All results below come from a machine-learned surrogate that estimates what the named method would give; none is a calculation or measurement. Some random noise has been added.

If you need the association energy for neutral defects (> 0 is attractive) for the C_Si-Tiᵢ complex in Si, estimated HSE06 gives about 0.5 eV.
We report the estimated HSE06 binding energy (positive if they attract) (between neutral defects) for the (Nb_Si + V_Si) complex in diamond cubic silicon as about 3.15 eV.
Here the total binding energy for a monovacancy with two Se and two As substituted in its first shell in Ge (remark: all defects neutral) is given by estimated HSE06 as 7.2 eV.
When the complex formed when an interstitial sulfur atom joins the dopant-decorated vacancy S3V in diamond-cubic Ge (Fd-3m) (remark: all defects neutral) is treated with estimated HSE06, the incremental interstitial binding energy is 1.72 eV.
For Al on Ge's site next to Ni on Ge's site in zinc-blende SiGe (F-43m, an ordered alloy), the complex binding energy for neutral defects (positive means attraction) expected from estimated HSE06 is 0.2 eV.
For a system consisting of a dopant-vacancy complex of composition PN2V in diamond-cubic Ge (Fd$\bar{3}$m, #227), the estimated HSE06 vacancy-dopant cluster binding energy (amount by which the neutral cluster lies below all its isolated neutral parts) is 4.9 eV.
For the association energy (isolated defects minus complex) for neutral pair from neutral constituents for the P-Nb pair (P_{Si}–Nbᵢ) in silicon (Si), the estimated HSE06 value is 0.5 eV.
Estimated HSE06 pairing energy (neutral pair from neutral constituents, positive means attraction) for O<sub>Ge</sub>-C<sub>i</sub> in diamond-cubic germanium (Fd-3m, #227): 3.0 eV.
Entry for interstitial Pd next to interstitial vanadium in diamond-cubic Ge (Fd-3m): estimated HSE06 binding energy of the complex (neutral defects, > 0 is attractive) = about 0.8 eV.
The E$_{bind}$ (energy cost of separating the pair) for neutral pair from neutral constituents for $\mathrm{Al_{Si}}$-$\mathrm{N_{Si}}$ in zinc-blende Si$_{0.5}$Ge$_{0.5}$ (No. 216, chemically ordered alloy), according to estimated HSE06, is 1.2 eV.
System: the tungsten–fluorine complex (W_i–F_Ge) in zinc-blende Si0.5Ge0.5 (F-43m, cubic, ordered alloy); functional: estimated HSE06; binding energy for neutral defects (energy released on pairing): about 2.6 eV.
